Values estimated by a neural network for known or invented materials (not simulated directly).

When Tl(0001) on X1 oxyorthosilicate-structured La2SiO5(100) is calculated with ML-r²SCAN+rVV10 (remark: this method failed a lab check), the work of adhesion (capped at twice the metal surface energy) is 0.61 J/m^2.
When Au(111) on SnO2(110) (rutile structure) is calculated with ML-r²SCAN+rVV10 (remark: this method failed a lab check), the work of adhesion (capped at twice the metal surface energy) is 1.08 J/m^2.
When Pb(001) on Pd2Si(11−21) (Fe2P structure) is calculated with ML-r²SCAN+rVV10 (remark: this method failed a lab check), the work of adhesion (capped at twice the metal surface energy) is 0.91 J/m^2.
When Na(110) on spinel-structured MgAl2O4(001) is calculated with ML-r²SCAN+rVV10 (remark: this method failed a lab check), the work of adhesion (capped at twice the metal surface energy) is 0.382 J/m^2.
We ran ML-r²SCAN+rVV10 on AgMg(110) on CaZrO3(001) (orthorhombic perovskite structure) (remark: this method failed a lab check) and found that its work of adhesion (capped at twice the metal surface energy) is 1.19 J/m^2.
When Cr(110) on GeO2(100) (rutile type) is calculated with ML-r²SCAN+rVV10 (remark: this method failed a lab check), the work of adhesion (capped at twice the metal surface energy) is 2.54 J/m^2.
We ran ML-r²SCAN+rVV10 on Mo(110) on Co2Si-structured Ni2Si(210) (remark: this method failed a lab check) and found that its work of adhesion (capped at twice the metal surface energy) is 4.73 J/m^2.
When Ag(111) on rock salt-structured KBr(110) is calculated with ML-r²SCAN+rVV10 (remark: this method failed a lab check), the work of adhesion (capped at twice the metal surface energy) is 0.413 J/m^2.